Machine-learning estimates, not calculations

monoclinic HfO2, Ag on the Hf sublattice immediately neighbouring substitutional Nb on the Hf site / ML-predicted HSE06 / fixed-charge binding energy for Ag_Hf(-3) + Nb_Hf(+1) → Ag_Hf–Nb_Hf(-2): 0.97 eV
monoclinic ZrO2 (P21/c), complex of hafnium replacing a zirconium atom and substitutional indium on the zirconium sublattice / ML-estimated HSE06 (remark: shallow levels aren't counted) / transition level above valence band (0/-1): 0.57 eV
corundum (Al2O3), complex of vanadium at an interstitial site and Sr substituting for Al / surrogate hybrid DFT (HSE06) / association energy (energy cost of separating the pair) for (Sr_Al–vanadium_i)[2+] formed from Sr_Al[−] + vanadium_i[3+]: 1.79 eV
CdTe (F-43m), interstitial nitrogen diffusion, zinc-blende, charge -1 / ML-HSE06 / migration barrier: 1.02 eV
4H-SiC, Y on C's site next to interstitial F / ML-HSE06 / binding energy of the 0 complex: 1.96 eV
diamond cubic Si, In on the Si site paired with Sc in place of one Si atom / ML-predicted HSE06 (remark: shallow levels aren't counted) / +1/0 ionization level above the VBM: 0.17 eV
Cu2O (Pn-3m), vacancy on the Cu sublattice paired with the Ca-on-Cu substitution at nearest-neighbour distance / surrogate HSE06 / binding energy evaluated at the conduction band's bottom: 0.87 eV
β-Ga2O3 (C2/m), Li_Ga substitution next to a Cu_i interstitial / ML-estimated HSE06 (remark: shallow levels aren't counted) / +1/0 level, VBM-referenced: 1.13 eV
α-quartz SiO2, Nb substituting for Si and Zr at a site normally held by Si side by side / estimated HSE06 / energy lowering upon pairing, Nb_Si(+1) + Zr_Si(0) → Nb_Si–Zr_Si(+1): 0.13 eV
β-Si3N4 (P63/m), first-neighbour pair formed by Ta occupying one Si site and Si at an interstitial site / ML-HSE06 / binding energy evaluated at mid-gap: 0.96 eV
TiO2 (P42/mnm), Ta_int, q = +5, rutile / ML-predicted HSE06 / migration enthalpy: 1.31 eV
2H-WSe2 (P63/mmc), complex of substitutional Fe on the W site and a vacant Se site at nearest-neighbour separation / ML-HSE06 (remark: shallow levels aren't counted) / -1/-2 level relative to the VBM: 1.07 eV